# ML estimates for possibly hypothetical materials (not first-principles results)

Q: What does ML-r²SCAN with HSE06 band edges give for Tl on Mg's site in Mg3V2O8 in R-3m (in the growth that favours it most) (remark: further charges may be stable)?
A: The midgap formation energy is 1.02 eV.

Task: estimate the ML-r²SCAN with HSE06 band edges result for a vacant oxygen site in triclinic C15H9BrMnN3O3 in P-1 (Δμ at the growth limit of lowest defect ΔH_f) (remark: further charges may be stable).
Answer: midgap formation energy 1.64 eV

Task: estimate the ML-r²SCAN with HSE06 band edges result for Ag vacancy in PrAg3Te3 in R-3 (in the growth that favours it most) (remark: further charges may be stable).
Answer: midgap formation energy -0.21 eV

Q: What does ML-r²SCAN with HSE06 band edges give for Sn vacancy in Sr2SiSn2GeO8 in P21 (in the growth that favours it most) (remark: further charges may be stable)?
A: The midgap formation energy is 1.73 eV.

Q: What does ML-r²SCAN+rVV10 with HSE06 band edges give for interstitial oxygen in orthorhombic Sr2O2(TeO3) in Aem2 (Δμ at the growth limit of lowest defect ΔH_f) (remark: further charges may be stable)?
A: The midgap formation energy is 1.67 eV.

Task: estimate the ML-r²SCAN with HSE06 band edges result for tantalum replacing zirconium in polar orthorhombic ZrO2 (Δμ at the growth limit of lowest defect ΔH_f) (remark: further charges may be stable).
Answer: midgap formation energy -0.94 eV

Q: What does ML-r²SCAN with HSE06 band edges give for phosphorus replacing sulfur in monoclinic LiAg2SbS4 in P21 (Δμ at the growth limit of lowest defect ΔH_f) (remark: further charges may be stable)?
A: The midgap formation energy is 2.31 eV.

Task: estimate the ML-r²SCAN with HSE06 band edges result for a vacant phosphorus site in tetragonal GaInP2 in I-42d (Δμ at the growth limit of lowest defect ΔH_f) (remark: further charges may be stable).
Answer: midgap formation energy 2.11 eV

Task: estimate the ML model of the study of a defect (r²SCAN, against HSE06's band edges) result for an interstitial hydrogen atom in tetragonal HfO2 in P42/mnm (remark: further charges may be stable).
Answer: energy of formation of the defect with the Fermi energy at the gap centre, in the growth limit that favours it 1.03 eV

Q: What does ML-r²SCAN with HSE06 band edges give for a vacant hafnium site in triclinic HfGeO4 in P-1 (Δμ at the growth limit of lowest defect ΔH_f) (remark: further charges may be stable)?
A: The midgap formation energy is 4.75 eV.

Task: estimate the ML-r²SCAN+rVV10 with HSE06 band edges result for oxygen replacing tellurium in monoclinic AlTe in C2/m (Δμ at the growth limit of lowest defect ΔH_f) (remark: further charges may be stable).
Answer: midgap formation energy 1.83 eV

Task: estimate the ML-r²SCAN with HSE06 band edges result for selenium replacing sulfur in tetragonal ZnAlS2 in P-4m2 (Δμ at the growth limit of lowest defect ΔH_f) (remark: further charges may be stable).
Answer: midgap formation energy 0.06 eV

Task: estimate the ML-r²SCAN with HSE06 band edges result for lithium replacing zinc in monoclinic BaZn2(PO4)2 in P21/c (Δμ at the growth limit of lowest defect ΔH_f) (remark: further charges may be stable).
Answer: midgap formation energy 0.09 eV

Task: estimate the ML-r²SCAN+rVV10 with HSE06 band edges result for Se on As's site in SrMg2As2 in P-3m1 (in the growth that favours it most) (remark: further charges may be stable).
Answer: midgap formation energy 0.00 eV

Q: What does an ML model of the study of a defect (r²SCAN+rVV10, against HSE06's band edges) give for an interstitial hydrogen atom in trigonal Be2PoTe in P3m1 (remark: further charges may be stable)?
A: The energy of formation of the defect with the Fermi energy at the gap centre, in the growth limit that favours it is 1.13 eV.

Task: estimate the ML-r²SCAN with HSE06 band edges result for bromine replacing selenium in orthorhombic Mg2SiSe4 in Pnma (Δμ at the growth limit of lowest defect ΔH_f) (remark: further charges may be stable).
Answer: midgap formation energy 0.96 eV

Task: estimate the ML model of the study of a defect (r²SCAN, against HSE06's band edges) result for sulfur replacing oxygen in rhombohedral HfSnO3 in R3m (remark: further charges may be stable).
Answer: energy of formation of the defect with the Fermi energy at the gap centre, in the growth limit that favours it 1.86 eV

Q: What does ML-r²SCAN+rVV10 with HSE06 band edges give for Au vacancy in Na5AuAs2 in P63/mmc (in the growth that favours it most) (remark: further charges may be stable)?
A: The midgap formation energy is 0.89 eV.

Task: estimate the ML-r²SCAN+rVV10 with HSE06 band edges result for F on Te's site in Ag2CdSiTeO3 in Cm (in the growth that favours it most) (remark: further charges may be stable).
Answer: midgap formation energy 0.75 eV

Q: What does ML-r²SCAN with HSE06 band edges give for nitrogen replacing oxygen in tetragonal Ba2ZrO4 in I4/mmm (Δμ at the growth limit of lowest defect ΔH_f) (remark: further charges may be stable)?
A: The midgap formation energy is 1.37 eV.

Q: What does an ML model of the study of a defect (r²SCAN, against HSE06's band edges) give for an interstitial magnesium atom in monoclinic KAl2GeAs in P21/c (remark: further charges may be stable)?
A: The energy of formation of the defect with the Fermi energy at the gap centre, in the growth limit that favours it is 2.01 eV.

Task: estimate the ML model of the study of a defect (r²SCAN, against HSE06's band edges) result for an interstitial carbon atom in orthorhombic FeMo2O4 in Ima2 (remark: further charges may be stable).
Answer: energy of formation of the defect with the Fermi energy at the gap centre, in the growth limit that favours it 3.76 eV

Task: estimate the ML-r²SCAN+rVV10 with HSE06 band edges result for chlorine replacing sulfur in cubic Cs3SbS3 in P213 (Δμ at the growth limit of lowest defect ΔH_f) (remark: further charges may be stable).
Answer: midgap formation energy 1.10 eV

Task: estimate the ML-r²SCAN with HSE06 band edges result for manganese replacing zinc in pirquitasite (Ag2ZnSnS4) in I-4 (Δμ at the growth limit of lowest defect ΔH_f) (remark: further charges may be stable).
Answer: midgap formation energy -0.15 eV